| crystal | space group | system | functional | remark | result |
|---|---|---|---|---|---|
| CoAl(110) on WSi2(110) (molybdenum disilicide structure) | - | - | ML-r²SCAN+rVV10 | this method failed a lab check | work of separation 4.06 J/m² |
| CuGeF6 | R-3 | (02-21) face | ML-r²SCAN+U | - | ionization energy 9.14 eV |
| Mo2RhTlO8 | P-3m1 | (0001) face, from the bulk band edges | ML-DFT (r2SCAN) | - | ionization energy 6.15 eV |
| Hf3RhPt2Nb2In | C2 | - | ML-DFT (r2SCAN) | - | bulk modulus 179 GPa |
| ZrN(100)/Cu2CdGeSe4(001) interface | - | - | ML-r²SCAN+rVV10 with HSE06 band edges | this method failed a lab check | electron barrier 0.21 eV |
| Pt2AgS3 | P-3m1 | As at the S position (AsS) | ML-r²SCAN with HSE06 band edges | further charges may be stable | transition level above valence band (0/-1) 0.23 eV |
| monolayer ZrS2 in contact with ZrSiTe | - | - | ML-r²SCAN+rVV10 | - | unrelaxed work of separation 0.26 J/m² |
| Mg3SeS2 | Immm | N at the S position (NS) | ML-r²SCAN with HSE06 band edges | further charges may be stable | transition level above valence band (0/-1) 0.40 eV |
| Ba3Ta on amorphous HfO2 | - | - | ML-DFT (r2SCAN) | a learned potential made the glass; this method failed a lab check | effective work function 3.25 eV |
| In2HgSe2 | R-3m | - | ML-hybrid DFT (HSE06) | - | estimated band gap 1.25 eV |
| Tl3Hg3AsP2S9 | Cmc21 | temperature: 300 | ML-r²SCAN+rVV10 | - | mean lattice thermal conductivity with one isotope of each element at 300 K by the Boltzmann equation in r2SCAN 0.300 W/(m K) |
| CdMn2(P2O7)2 | P-1 | - | ML-r²SCAN+U | - | mean electron effective mass 3.0 m_e |
| Be(0001)/B-terminated MoB2(0001) (rhombohedral MoB2 type) stack | - | - | ML-r²SCAN+rVV10 | this method failed a lab check | work of separation 3.02 J/m² |
| TlAgMg2F6 | Fm-3m | Li on Mg's site | ML-hybrid DFT (HSE06) | further charges may be stable | transition level above valence band (0/-1) 0.75 eV |
| ScAl3(100)/GeSb2Te4(0001) interface | - | - | ML-r²SCAN+rVV10 with HSE06 band edges | this method failed a lab check | electron barrier -0.12 eV |
| Ta8RuRh3 | F222 | - | ML-PBEsol+SOC | - | phonon-limited resistivity at 300 K 65 μΩ cm |
| Cu2Fe2Pd2SrP4 | R-3m | - | ML-DFT (PBEsol) | - | estimated band gap 0.00 eV |
| Ga7CoRh3 | Cmme | - | ML-DFT (r2SCAN) | - | phonon-limited resistivity at 300 K 36.9 μΩ cm |
| Co2FeNi | P4/mmm | (100) face | ML-RPBE | - | adsorption energy of H by RPBE -0.46 eV |
| ordered In0.75Al0.25P | P-43m | Si at the In position (SiIn) | an ML model of the study of a defect (r²SCAN, against HSE06's band edges) | further charges may be stable | defect's formation energy in mid-gap, under the growth that favours it 0.19 eV |
| La2Ga5Co12Ir2Rh | F-43m | (211) surface | ML-DFT (r2SCAN) | - | surface energy 1.60 J/m2 |
| GaFeB | R-3m | - | ML-DFT (r2SCAN) | - | plasma frequency 2.60 eV |
| BiCsF4 | Pnma | (111) face | ML-DFT (r2SCAN) | - | surface energy 0.27 J/m2 |
| β-W(110)/CaS(100) interface, coincidence cell 2 | - | - | ML-r²SCAN+rVV10 with HSE06 band edges | this method failed a lab check | electron barrier 0.59 eV |